## a-B₀.₆Nb₀.₄O₁.₉ on GaN
ML-r²SCAN with hybrid band edges results
remark: a learned potential made the glass; this method failed a lab check
CBO (insulator − the semiconductor): 1.36 eV